crystal & space group & system & functional & remark & result \\
\hline
YPu2Mg2CuS6 & Pnma, orthorhombic & - & ML-r2SCANh & - & electronic permittivity 7.39 \\
Sr3GaN3 & P6_3/m, hexagonal & neutral v_{N} defect, N-rich & ML-r²SCAN & - & formation energy 1.27 eV \\
MoSi2(110) contact to monolayer GaTe & - & - & ML-r2SCAN+rVV10 & - & unrelaxed work of separation 0.81 J/m² \\
Ba6ZrTiGe8 & P-3 & - & ML-r²SCAN & - & bulk modulus 40.8 GPa \\
glassy Al-Ti-O-N (cation ratio Al:Ti = 78:22, N/(N+O) = 0.3) & - & - & ML-r2SCAN+rVV10 & a learned potential made the glass & Young's modulus 173 GPa \\
amorphous Sc71Fe29 oxynitride with 31% N & - & - & ML-r²SCAN & a learned potential made the glass & static dielectric constant 21.8 \\
VMnGa2 & P4/mmm, tetragonal & - & ML-r²SCAN & - & predicted band gap 0.00 eV \\
Al0.25Ga0.75P/AlP heterostructure, coherently strained to (001)-oriented Al0.625Ga0.375P & - & - & ML-HSE06+SOC & this method failed a lab check & hole barrier from the first layer into the second 0.46 eV \\